ML estimates:

With ML-r²SCAN+rVV10, we obtain for MnTe2S6 (C2/m) a predicted bandgap of 0.04 eV.
With ML-DFT (r2SCAN), we obtain for Hf12Sn10Sb3P3C8 (R-3m) a predicted bandgap of 0.00 eV.
Calculations on Ga2InS4 (P63/mmc) with ML-r²SCAN+rVV10 yield a predicted bandgap of 1.05 eV.
With ML-DFT (r2SCAN), we obtain for PdFe3Ca2Sb4 (P-4m2) a predicted bandgap of 0.00 eV.
With ML-DFT (r2SCAN), we obtain for Zn3Sr2Ge (Pmm2) a predicted bandgap of 0.00 eV.
With ML-DFT (r2SCAN), we obtain for OsNa2O5 (Cc) a predicted bandgap of 1.74 eV.
Calculations on Ga2Al5 (P2) with ML-DFT (r2SCAN) yield a predicted bandgap of 0.00 eV.
With ML-r²SCAN+rVV10, we obtain for Mn7NiGe7P8PtN24 (P2_1) a predicted bandgap of 0.52 eV.
Calculations on In4As2Se3 (Imm2) with ML-DFT (r2SCAN) yield a predicted bandgap of 0.53 eV.
Calculations on Ba(OH)2·H2O (Pmc2_1) with ML-r²SCAN+rVV10 yield a predicted bandgap of 5.00 eV.
With ML-DFT (r2SCAN), we obtain for In2OsRh8 (Immm) a predicted bandgap of 0.00 eV.
With ML-DFT (r2SCAN), we obtain for KS2 (C2/c) a predicted bandgap of 1.80 eV.
With ML-r²SCAN+rVV10, we obtain for Y12K3TeS2 (Cmmm) a predicted bandgap of 0.00 eV.
Calculations on MgZnSnGeN4 (Pc) with ML-r²SCANh yield a predicted bandgap of 2.54 eV.
With ML-DFT (r2SCAN), we obtain for Zr2AlO5F (I4/m) a predicted bandgap of 4.19 eV.
With ML-DFT (r2SCAN), we obtain for In2SbPd8Ru3Pt (C2/m) a predicted bandgap of 0.00 eV.
With ML-DFT (r2SCAN), we obtain for CuTaZnS4 (P21/m) a predicted bandgap of 1.28 eV.
With ML-DFT (r2SCAN), we obtain for Li3LaSe3 (R-3) a predicted bandgap of 3.04 eV.
Calculations on PdAg2 (Immm) with ML-DFT (r2SCAN) yield a predicted bandgap of 0.00 eV.
Calculations on CuCdO2 (Cmcm) with ML-r²SCAN+U+rVV10 yield a predicted bandgap of 1.03 eV.
With ML-r²SCANh, we obtain for Be6SiC4 (R3m) a predicted bandgap of 1.63 eV.
With ML-r²SCAN+U, we obtain for ReSc2SrO6 (P2/m) a predicted bandgap of 1.49 eV.
Calculations on KBa6GdZr2Ti6O24 (Cm) with ML-DFT (r2SCAN) yield a predicted bandgap of 2.60 eV.
With ML-DFT (r2SCAN), we obtain for CaNb2AlB6Mo (P3m1) a predicted bandgap of 0.00 eV.